Estimated by a model fitted to DFT

{"formula": "4H-SiC", "case": "Al_{Si}–Al_{Si}", "xc": "ML-predicted HSE06", "binding energy (positive if they attract) (Al_Si(-1) + Al_Si(-1) → Al_Si–Al_Si(-2)) [eV]": -0.52}
{"formula": "hexagonal La2O3", "case": "N_{O}–W_{La}", "xc": "estimated HSE06", "binding energy (positive if they attract) (N_O(+5) + W_La(+3) → N_O–W_La(+8)) [eV]": -1.15}
{"formula": "zinc-blende ZnSe", "case": "migration of the tungsten interstitial, q = +1", "xc": "ML-predicted HSE06", "migration barrier [eV]": 1.04}
{"formula": "h-BN", "case": "Sr_{B}–Ti_{B}", "xc": "ML-estimated HSE06", "remark": "shallow levels aren't counted", "transition level above valence band (+1/0) [eV]": 1.57}
{"formula": "ferroelectric orthorhombic HfO2", "case": "Br_{O}–Si_{Hf}", "xc": "estimated HSE06", "binding energy (positive if they attract) (Br_O(0) + Si_Hf(-2) → Br_O–Si_Hf(-2)) [eV]": 1.37}
{"formula": "corundum (Al2O3)", "case": "Zr_{Al}–Be_{i}", "xc": "ML-HSE06", "binding energy (positive if they attract) (between neutral defects) [eV]": 1.36}
{"formula": "wurtzite GaN", "case": "Mn_{Ga}–C_{i}", "xc": "ML-estimated HSE06", "remark": "shallow levels aren't counted", "transition level below conduction band (0/-1) [eV]": 0.65}
{"formula": "garnet Y3Al5O12", "case": "migration of the hafnium interstitial, q = +2", "xc": "surrogate r2SCAN", "migration barrier [eV]": 1.51}
{"formula": "bixbyite In2O3", "case": "Sn_{In}–N_{i}", "xc": "surrogate HSE06", "binding energy (positive if they attract) (between neutral defects) [eV]": 0.95}
{"formula": "anatase TiO2", "sg": "I41/amd", "case": "Sc on Ti's site next to interstitial F", "xc": "ML-predicted HSE06", "remark": "shallow levels aren't counted", "transition level above valence band (0/-2) [eV]": 1.28}
{"formula": "cubic C", "sg": "Fd-3m", "case": "V_{C}–Na_{i}", "xc": "estimated HSE06", "remark": "shallow levels aren't counted", "transition level below conduction band (-1/-2) [eV]": 0.05}
{"formula": "2H-WSe2", "sg": "P6_3/mmc", "case": "Be_{W}–O_{Se}", "xc": "ML-estimated HSE06", "remark": "shallow levels aren't counted", "transition level above valence band (-2/-3) [eV]": 1.12}